RhGa on Si(111), with segregated S was studied in ML-r²SCAN, where its interface energy E_int equals 0.25 J m-2.
Within ML-r²SCAN, Na in contact with InGaP2(110) is found to have an interface energy E_int of -0.56 J m-2.
V2AlC in contact with AlP(001) was studied in ML-r²SCAN, where its interface energy E_int equals 0.95 J m-2.
Within ML-r²SCAN, LaSi on SiGe(001) is found to have an interface energy E_int of 0.36 J m-2.
Ta2Si in contact with AlP(110) was studied in ML-r²SCAN, where its interface energy E_int equals 1.50 J m-2.
Pt2Si in contact with β-Ga2O3(100) was studied in ML-r²SCAN, where its interface energy E_int equals 0.62 J m-2.
Within ML-r²SCAN, MoNi3 in contact with InGaP2(110) is found to have an interface energy E_int of 0.44 J m-2.
Within ML-r²SCAN, ScRh3 in contact with α-Ga2O3(0001) is found to have an interface energy E_int of -0.79 J m-2.
Within ML-r²SCAN, IrGa in contact with Cd2SeTe(001) is found to have an interface energy E_int of 0.72 J m-2.
Sn in contact with GaP(001) was studied in ML-r²SCAN, where its interface energy E_int equals 0.57 J m-2.
HfGe on 3C-SiC(001) was studied in ML-r²SCAN, where its interface energy E_int equals 2.00 J m-2.
PtBi in contact with AlGaN2(0001) was studied in ML-r²SCAN, where its interface energy E_int equals 1.49 J m-2.
Within ML-r²SCAN, HfH2 in contact with AlN(10-10) is found to have an interface energy E_int of 2.11 J m-2.
BaSi in contact with SiGe(001) was studied in ML-r²SCAN, where its interface energy E_int equals 0.23 J m-2.
Ti5Sn3 on BeTe(001) was studied in ML-r²SCAN, where its interface energy E_int equals 0.50 J m-2.
Pt3Sn in contact with N-terminated diamond(110) was studied in ML-r²SCAN, where its interface energy E_int equals 5.07 J m-2.